Machine-learning estimates, not calculations

quartz-type GeO2, Ca on Ge's site next to Sr on Ge's site by estimated HSE06 → binding energy (Fermi level at the host's own trapped hole's level) -3.29 eV
anatase TiO2, 1NN complex of the Sb-on-Ti substitution with I substituting for O by ML-HSE06 → binding energy (positive if they attract) (I_O(+1) + Sb_Ti(+1) → I_O–Sb_Ti(+2)) -0.24 eV
β-Si3N4 (space group P63/m), substitutional In on the Si sublattice next to Si replacing a N atom by ML-HSE06 → energy released by the reaction In_Si(0) + Si_N(+2) → In_Si–Si_N(+2) 3.8 eV
bixbyite Sc2O3, first-neighbour pair formed by a single Mg atom replacing Sc and the Li interstitial by estimated HSE06 → fixed-charge binding energy (q = +1) 0.3 eV
wurtzite AlN (space group P63mc), In occupying one Al site adjacent to the Y_Al substitutional defect by estimated HSE06 → complex binding energy, In_Al(0) + Y_Al(+1) → In_Al–Y_Al(+1) -0.07 eV
bixbyite In2O3 (space group Ia-3), one Cu atom in an interstitial position as a nearest neighbour of one Ti atom in place of a host In atom by surrogate HSE06 → binding energy (positive if they attract) (Ti_In(+1) + Cu_i(+2) → Ti_In–Cu_i(+3)) -0.48 eV
tetragonal SrTiO3, W replacing a Sr atom next to W at a Ti site by surrogate HSE06 → complex binding energy for total charge +6 -0.06 eV
zircon-type HfSiO4, Fe_Hf substitution paired with the O vacancy by ML-predicted HSE06 → pair binding energy (Fe_Hf(-2) + v_O(0) → Fe_Hf–v_O(-2)) 0.68 eV
Hf0.5Zr0.5O2 in hafnia's polar orthorhombic form, with Hf and Zr in alternate (001) planes, Ag on Hf's site next to Cd on Zr's site by ML-estimated HSE06 → binding energy (positive if they attract) (Ag_Hf(-3) + Cd_Zr(-2) → Ag_Hf–Cd_Zr(-5)) -0.65 eV
rutile SnO2, 1NN complex of interstitial Fe with a single Cu interstitial by ML-predicted HSE06 → fixed-charge binding energy (q = +2) 0.03 eV
bixbyite Y2O3, Be_Y-V_O pair by ML-HSE06 → binding energy of the -1 complex 0.46 eV
zircon, ZrSiO4, As_Zr-Y_Zr pair by surrogate HSE06 → energy released by the reaction As_Zr(+1) + Y_Zr(-1) → As_Zr–Y_Zr(0) 0.46 eV
zinc-blende InP, Fe at a site normally held by In with substitutional Sn on the In site as its nearest neighbour by estimated HSE06 → binding energy (positive if they attract) (between neutral defects) 0.94 eV
silicon, one Cl atom in place of a host Si atom and interstitial K on neighbouring sites by surrogate HSE06 → reaction energy gain for Cl_Si(+1) + K_i(+1) → Cl_Si–K_i(+2) 0.37 eV
hexagonal BN, Y at a B site paired with a Li interstitial by ML-HSE06 → neutral binding energy 2.11 eV
4H-SiC, one Sr atom in place of a host C atom next to the K_i defect by ML-predicted HSE06 → binding energy of the pair in charge state -1 1.45 eV